# Surrogate-model predictions for real and hypothetical materials

formula & theory & remark & unrelaxed work of separation [J/m²] \\
\hline
amorphous ZrO$_2$ with a Zr$_3$Ta overlayer & ML-r2SCAN & a learned potential made the glass & 4.17 \\
amorphous Al$_2$O$_3$ with a Nb$_3$Pt overlayer & ML-r2SCAN & a learned potential made the glass & 2.56 \\
Ca3Ag on amorphous Al2O3 & ML-r2SCAN & a learned potential made the glass & 2.62 \\
amorphous HfO$_2$ with a crystalline ZrAlN$_2$ overlayer & ML-r2SCAN & a learned potential made the glass & 2.99 \\
amorphous SiO$_2$ with an In$_3$Sc overlayer & ML-r2SCAN & a learned potential made the glass & 0.38 \\
Mg3Ti on amorphous HfO2 & ML-r2SCAN & a learned potential made the glass & 2.04 \\
amorphous ZrO$_2$ with a Bi$_3$Ni overlayer, with 4.5 interfacial O atoms per nm² & ML-r2SCAN & a learned potential made the glass & 1.94 \\
amorphous HfO$_2$ with a HfW overlayer & ML-r2SCAN & a learned potential made the glass & 3.71 \\
amorphous HfO$_2$ with a Mo$_3$Os overlayer, with 2 interfacial O atoms per nm² & ML-r2SCAN & a learned potential made the glass & 3.06 \\
amorphous ZrO$_2$ with a Pb$_3$Ag overlayer & ML-r2SCAN & a learned potential made the glass & 0.23 \\
amorphous Al$_2$O$_3$ with an AgSn overlayer, with 2 interfacial O atoms per nm² & ML-r2SCAN & a learned potential made the glass & 1.50 \\
amorphous Al$_2$O$_3$ with a largely disordered PtY overlayer & ML-r2SCAN & a learned potential made the glass & 3.61 \\
amorphous ZrO$_2$ with a largely disordered AgAl overlayer, with 7 interfacial O atoms per nm² & ML-r2SCAN & a learned potential made the glass & 4.21 \\
amorphous Al$_2$O$_3$ with a Ta$_3$In overlayer & ML-r2SCAN & a learned potential made the glass & 1.16 \\
amorphous HfSiO$_4$ with a crystalline Mo$_3$Mg overlayer & ML-r2SCAN & a learned potential made the glass & 1.83 \\
amorphous ZrO$_2$ with a crystalline Hf$_3$TaN$_4$ overlayer & ML-r2SCAN & a learned potential made the glass & 1.61 \\